Compound, Space group, System, Functional, Remark, Result
gold(100)/platinum diselenide monolayer, -, -, ML-r²SCAN+rVV10 with HSE06 band edges, this method failed a lab check, n-SBH 0.86 eV
TaCd2Ga3O9, Pnma, "O and Ta on each other's sites, charge: 0", ML-DFT-r2SCAN, -, site-exchange energy for two neighboring atoms 10.74 eV
RbCoSb, "P-4m2, no. 115", -, ML-PBEsol+SOC, -, resistivity ρ at 300 K 48 micro-ohm cm
ZrNb2W, "P4/mmm, no. 123", -, ML-DFT-r2SCAN, -, shear modulus μ 42.6 GPa
"potassium tantalate/YIn0.5Sc0.5O3 heterostructure, pseudomorphic on SrTiO3(001)", -, -, an ML model of a dielectric-dependent hybrid+SOC, this method failed a lab check, valence-band offset (KTaO3 minus YSc0.5In0.5O3) -0.06 eV
BaSnSi3O9, P-6c2, B on Si's site, ML-r²SCAN with HSE06 band edges, further charges may be stable, ε(-/0) − Ev 1.97 eV
Ca2P7I, "P21/m, no. 11", "(100) slab, from the bulk band edges", ML-DFT-HSE06, -, VBM depth below vacuum 5.34 eV
SrScGe3Ru2Au, I4/mmm, -, ML-DFT-r2SCAN, -, E_f -0.63 eV per atom
melt-quenched amorphous Si26Te28Se46, -, -, an ML model of a learned potential, -, mass density 3.71 g/cm^3
Ca2RhPt2, "Immm, no. 71", -, ML-DFT-r2SCAN, -, E_f -0.79 eV per atom
CaMg2Bi2, "P-3m1, no. 164", "Li_Mg center, Δμ at the growth limit of lowest defect ΔHf", ML-r²SCAN+rVV10 with HSE06 band edges, further charges may be stable, formation energy (EF = Eg/2) -0.25 eV
1T-TaSe2/bismuth oxyiodide monolayer, -, -, ML-r²SCAN+rVV10 with HSE06 band edges, this method failed a lab check, n-SBH 0.20 eV